Estimated by a model fitted to DFT

Q: What does ML-estimated r²SCAN+rVV10 give for Pt₂Si₃(0001) [P6₃/mmc] on HfB₁₂(111) [Fm3̄m]?
A: The ideal work of separation is 3.04 J m⁻².

Task: estimate the ML-estimated r²SCAN+rVV10 result for CuAu(101) deposited on Si₂N₂O(010) (sinoite type) (remark: this method failed its lab check).
Answer: ideal work of separation 1.4 J m⁻²

Q: What does ML-estimated r²SCAN+rVV10 give for NiSb(101̄1) [P6₃/mmc] on CaAg(001) [Cmcm]?
A: The ideal work of separation is 1.96 J m⁻².

Task: estimate the ML-estimated r²SCAN+rVV10 result for YPd₃(110) [Pm3̄m] on PbTiO₃(100) [P4mm] (remark: this method failed a lab check: work of separation).
Answer: ideal work of separation 1.99 J m⁻²

Task: estimate the ML-estimated r²SCAN+rVV10 result for YbSi₂(112̄0) [P6/mmm] on Rb₂TeCl₆(100) [Fm3̄m] (remark: this method failed a lab check: work of separation).
Answer: ideal work of separation 0.33 J m⁻²

Q: What does ML-estimated r²SCAN+rVV10 give for Na(110) deposited on YF₃(111) (β-YF3 type) (remark: this method failed a lab check: a work of adhesion's change between two substrates)?
A: The ideal work of separation is 0.6 J m⁻².

Q: What does ML-estimated r²SCAN+rVV10 give for CsICl₂(011̄2) [R3̄m] on ZnO(101̄0) [P6₃mc]?
A: The ideal work of separation is 0.48 J m⁻².

Q: What does ML-estimated r²SCAN+rVV10 give for P63/mcm Zr5Al3C(0001) on Fm-3m LaH2(111)?
A: The ideal work of separation is 1.95 J m⁻².

Task: estimate the ML-estimated r²SCAN+rVV10 result for Cu(111) [Fm3̄m] on SrZnO₂(001) [Pnma] (remark: this method failed a lab check: work of separation).
Answer: ideal work of separation 1.44 J m⁻²

Task: estimate the ML-estimated r²SCAN+rVV10 result for Pt(001) deposited on TaN-terminated Ta₂N(1̄21̄1) (ε-Fe2N type) (remark: this method has passed no lab check, and failed one on pairs that react).
Answer: ideal work of separation 5.37 J m⁻²

Task: estimate the ML-estimated r²SCAN+rVV10 result for CdTe(111)B [F4̄3m] on Li₂Te(111) [Fm3̄m].
Answer: ideal work of separation 0.68 J m⁻²

Q: What does ML-estimated r²SCAN+rVV10 give for ScS(100) [Fm3̄m] on CoGe(001) [C2/m]?
A: The ideal work of separation is 2.54 J m⁻².